# Surrogate-model predictions for known or invented materials (not first-principles results)

Ba<sub>2</sub>GaTaO<sub>6</sub> [P2<sub>1</sub>/m]
functional: ML-r2SCAN
predicted band gap: 3.73 eV